# Predictions of a model fitted to DFT for real and hypothetical materials

When C16H13NO in #8 is calculated with ML-HSE06 with spin-orbit coupling where it matters, over all directions, the CBM effective mass is 4.8 m_0. We ran ML-r²SCAN+rVV10 on V_{Se}^{×} in SrSe in #225 (Se-rich) and found that its ΔE_f is 5.25 eV. We ran ML-GGA-PBEsol on YbCu6HgIn6O14 in R-3 and found that its G is 30.8 GPa. When a film of Ni3Sb on AlGaN2(0001) is calculated with ML-r²SCAN with HSE06 band edges (remark: this method failed a lab check), the electron barrier height is 1.51 eV. When amorphous Al36.7Mg4.1O59.2 is calculated with ML-r²SCAN with HSE06's shift (remark: a learned potential made the glass; this method failed a lab check), the predicted Tauc-plot optical bandgap is 5.37 eV. When the (1 1 0) surface plane of H20C21I2O6 in #2 (from the bulk band edges) is calculated with ML-r²SCAN, the VBM depth below vacuum is 5.67 eV. We ran ML-r²SCAN on amorphous FeZrMoGa (atomic ratio Fe:Zr:Mo:Ga = 61:20:12:7) (remark: a learned potential made the glass; the modulus is about 15% above a fully relaxed glass's) and found that its Young's modulus (Y) is 116 GPa. When the (3 0 1) surface plane of BiScO3 in #62 (from the bulk band edges) is calculated with ML-r²SCAN+U, the VBM depth below vacuum is 5.72 eV. We ran ML-r²SCAN+rVV10 on amorphous Sn50Sb27Zr17Ga6 oxide (remark: a learned potential made the glass) and found that its density ρ is 6.11 g/cm3. When LuCoTe4O11 in #1 is calculated with ML-r²SCAN, the CBM effective mass is 19.5 m_0. When Li4Ti11O24 in #1 is calculated with ML-r²SCAN, the low-frequency dielectric constant is 29.5. When amorphous Hf–O–N (40.7 at.% Hf, 14.8 at.% O and 44.4 at.% N) is calculated with ML-r²SCAN+rVV10 (remark: a learned potential made the glass), the Young's modulus (Y) is 172 GPa. We ran ML-r²SCAN on La5Tm15In9GaCo2 in #217 and found that its G is 32.4 GPa. We ran ML-r²SCAN on Zn3CdGePd15 in P-43m and found that its predicted band gap is 0.00 eV. When an InAs/MgS0.8125Se0.125Te0.0625 heterostructure (substrate: ZnSe0.375Te0.625(001)) is calculated with ML-HSE06 + spin-orbit coupling (remark: this method failed a lab check), the valence-band edge of the first layer above that of the second layer is 1.67 eV. When TiS3(10-1) (P2_1/m) on La4Ti3O12(10-14) (R-3) is calculated with ML-r²SCAN+rVV10 (remark: this method failed a lab check), the work of separation (WoS) is 0.72 J m-2.